Approximate values: calculated results with some random noise added.

In approximate DFT-HSE06, the pairing energy for (Lu$_{\mathrm{Hf}}$-Cu$_{\mathrm{i}}$)$^{2+}$ formed from Lu$_{\mathrm{Hf}}^{-}$ + Cu$_{\mathrm{i}}^{3+}$ (isolated defects minus complex) associated with hafnium-site lutetium next to a copper interstitial in monoclinic HfO$_{2}$ (P2$_{1}$/c, monoclinic) is 0.70 eV.
The predicted change in electron Schottky barrier height for sample 3 of the contact of amorphous Ni$_{0.50}$Si$_{0.50}$ on silicon with Si replaced by Sb at plane 3, site 1 (4 Si neighbours), using approximate r2SCAN (VASP, unrelaxed, k points: 8, spin orbit: False), is -0.7 eV.
For reference, the approximate r2SCAN with hybrid band edges valence band discontinuity (barrier for holes) for the a-Al$_{0.5}$Si$_{0.5}$O$_{0.7}$N$_{0.7}$/GaN insulator-semiconductor interface (remark: a learned potential made the glass) is about -0.03 eV.
The approximate DFT-HSE06 data give the metastable (0/-) thermodynamic transition level below the conduction band edge for oxygen-site nitrogen next to a zinc antisite on the gallium site in monoclinic InGaZnO$_{4}$ (P2/m, monoclinic, an ordered alloy) as 1.97 eV.
Estimated E$_{rel}$ (substitutional, Si atomic layer 2, main interface site = 0) for substitutional Te on Ge or Si sites at the Si/Si$_{0.75}$Ge$_{0.25}$(001) heterointerface (1.66×10¹⁴ per cm²) (remark: the alloy is an ordered stand-in) (approximate DFT-HSE06): -0.07 eV.
Approximate DFT-r2SCAN predicts the migration barrier in all three dimensions for titanium-vacancy-assisted migration of titanium-site strontium in rutile TiO$_{2}$ (q=-6) (remark: The guest and the vacancy have formal charges of one sign, so they may repel, and be kept together only by the definition) to be about 1.77 eV.
Density functional theory with approximate HSE06 + spin-orbit coupling puts the change in electron Schottky barrier height for sample 3 of the contact of amorphous Ti$_{0.50}$Si$_{0.50}$ on silicon with Si replaced by P at plane 4, site 1 (4 Si neighbours) at about -0.44 eV.
Entry for Mg replacing Ge or Si at the interface between Ge and the Si(001) substrate (1.69×10¹⁴ per cm²): approximate DFT-HSE06 E(impurity at interface) − E(impurity in bulk Ge) = 0.1 eV.
Applied to Bi_Ge at the GaAs/Ge(001) heterointerface (1.55×10¹⁴ per cm²), approximate DFT-HSE06 gives the E(impurity at interface) − E(impurity in bulk Ge) as about -0.1 eV.
The approximate DFT-r2SCAN prediction for the migration barrier in all three dimensions of Au migration by the interstitial mechanism in Y2O3 (Ia-3, bixbyite, charge -1) is about 1.55 eV.
Result for interstitial chlorine at the interface of germanium grown on (001)-oriented silicon (0.84×10¹⁴ per cm²) (remark: another sort of site lies lower), approximate DFT-r2SCAN level, E(impurity at interface) − E(impurity in bulk Si): about -0.1 eV.
The approximate DFT-r2SCAN number for the partition energy in In$_{0.25}$Ga$_{0.75}$As relative to GaAs of Si in place of Ga or In at the interface of In0.25Ga0.75As on GaAs(001) (1.56×10¹⁴ per cm²) is about -0.1 eV.
We consider selenium-site nitrogen next to a selenium-site vacancy in zinc blende ZnSe (F-43m, cubic), for which the approximate DFT-HSE06 pairing energy for neutral pair from neutral constituents (isolated defects minus complex) is about 1.6 eV.
The approximate DFT-r2SCAN functional places the (+/0) thermodynamic transition level above the valence band edge for gallium-site scandium next to a nitrogen-site vacancy in wurtzite GaN (P6$_{3}$mc, hexagonal) at about 2.4 eV.
The (4+/3+) thermodynamic transition level below the conduction band edge for N on O's site next to a vacancy of Ga in β-Ga2O3 (C2/m) (remark: N_O–v_Ga can rearrange into a lower defect), according to approximate DFT-HSE06, is 2.28 eV.
Question: For the Pd host with Y solute at T = 750 K, what is the segregation energy at the most favorable site in approximate DFT-r2SCAN? Answer: -0.90 eV.
Result for oxygen-site fluorine next to an oxygen-site vacancy in monoclinic ordered Hf$_{0.5}$Zr$_{0.5}$O$_{2}$ (Pc, monoclinic, an ordered alloy), approximate DFT-HSE06 level, (3+/2+) thermodynamic transition level above the valence band edge: 3.8 eV.
What does approximate DFT-HSE06 give for the metastable (2-/3-) thermodynamic transition level above the valence band edge of Si on Hf's site next to a vacancy of Hf in HfSiO4 (I41/amd)? 1.8 eV.
